Estimated by a model fitted to DFT

[estimated r2SCAN+rVV10] bcc V(110) grown on orthorhombic YAlO3(110) (remark: this method failed a lab check: work of separation): work of separation = 2.1 J/m²
[estimated r2SCAN+rVV10] Pm-3m FeNi3(111) on Pnnm Pd2B(101): work of separation = 3.8 J/m²
[estimated r2SCAN+rVV10] hexagonal CaIn2P2(0001) grown on palmierite-type Ba3P2O8(0001): work of separation = 0.3 J/m²
[estimated r2SCAN+rVV10] α-V2C(010) grown on tetragonal Ta2Ni(110): work of separation = 5.7 J/m²
[estimated r2SCAN+rVV10] Ga2O3(0001) (corundum structure)/CuAu(101) interface (remark: this method failed a lab check: a work of adhesion's change between two substrates): work of separation = 1.2 J/m²
[estimated r2SCAN+rVV10] tetragonal TaMoN(001) grown on TaN(10-10) [P-62m]: work of separation = 2.4 J/m²
[estimated r2SCAN+rVV10] bcc Mo(110) grown on L12 CuAu3(110): work of separation = 3.6 J/m²
[estimated r2SCAN+rVV10] hexagonal Ru(10-10) grown on fcc Co(110): work of separation = 4.3 J/m²
[estimated r2SCAN+rVV10] orthorhombic LaRh(010) grown on tetragonal W2B(101): work of separation = 2.8 J/m²
[estimated r2SCAN+rVV10] bcc K(100) grown on cubic FeNi3(100): work of separation = 1.1 J/m²
[estimated r2SCAN+rVV10] cubic YH2(111) grown on β′-NbRu(101): work of separation = 2.6 J/m²
[estimated r2SCAN+rVV10] Fm-3m NbN(100) on P-3m1 BaMg2Sb2(10-11) (remark: this method failed a lab check: work of separation): work of separation = 0.9 J/m²
[estimated r2SCAN+rVV10] fcc Au(111) grown on rhombohedral La4Ti3O12(0001) (remark: this method failed a lab check: work of separation): work of separation = 0.7 J/m²
[estimated r2SCAN+rVV10] cubic MgAg(111) grown on cubic NbC(100): work of separation = 1.7 J/m²
[estimated r2SCAN+rVV10] Fm-3m Cu(111) on C2/c BiVO4(11-1) (remark: this method failed a lab check: work of separation): work of separation = 0.9 J/m²
[estimated r2SCAN+rVV10] fcc Au(110) grown on orthorhombic Li2PdO2(011) (remark: this method failed a lab check: work of separation): work of separation = 1 J/m²
[estimated r2SCAN+rVV10] tetragonal Nb5Ge3(110) grown on trigonal Ti2O(0001): work of separation = 4.5 J/m²
[estimated r2SCAN+rVV10] NbN(110) (rock salt type)/NiAl(110) interface (remark: this method has passed no lab check, and failed one on pairs that react): work of separation = 2.8 J/m²
[estimated r2SCAN+rVV10] tetragonal Cu2ZnSnSe4(100) grown on orthorhombic KNbO3(100): work of separation = 0.3 J/m²
[estimated r2SCAN+rVV10] fcc Ac(111) grown on L21 Co2FeAl(110): work of separation = 2.7 J/m²
[estimated r2SCAN+rVV10] orthorhombic CaZrO3(010) grown on orthorhombic Sr2Nb2O7(010): work of separation = 1 J/m²
[estimated r2SCAN+rVV10] ZrO2(101) (tetragonal zirconia structure)/Zr(0001) interface (remark: this method failed a lab check: a work of adhesion's change between two substrates): work of separation = 2.2 J/m²
[estimated r2SCAN+rVV10] F-43m AlAs(110) on Cmce KO(110): work of separation = 0.8 J/m²
[estimated r2SCAN+rVV10] cubic YPt3(110) grown on cubic ZrOS(110) (remark: this method failed a lab check: work of separation): work of separation = 2.2 J/m²
[estimated r2SCAN+rVV10] cubic SrS(100) grown on cubic MgSe(100): work of separation = 0.4 J/m²
[estimated r2SCAN+rVV10] rhombohedral InSe(0001) grown on L-Mg2NF(001): work of separation = 0.4 J/m²
[estimated r2SCAN+rVV10] F-43m BeTe(110) on Fm-3m Rb2Se(110): work of separation = 0.6 J/m²
[estimated r2SCAN+rVV10] P6/mmm MgB2(10-11) on P63mc CdSe(10-10) (remark: this method failed a lab check: work of separation): work of separation = 1.1 J/m²
[estimated r2SCAN+rVV10] hexagonal Mg(10-10) grown on hexagonal BeO(0001)A (remark: this method failed a lab check: work of separation): work of separation = 1.6 J/m²
[estimated r2SCAN+rVV10] P4/mmm NbIr(110) on I4/mmm Ba2ZrO4(110) (remark: this method failed a lab check: work of separation): work of separation = 1.8 J/m²
[estimated r2SCAN+rVV10] orthorhombic LaGaO3(001) grown on double perovskite Ca3WO6(010): work of separation = 2.8 J/m²
[estimated r2SCAN+rVV10] cubic Cs2PtCl6(100) grown on monoclinic HfZrO4(001) [ferroelectric hafnia (100)]: work of separation = 0.2 J/m²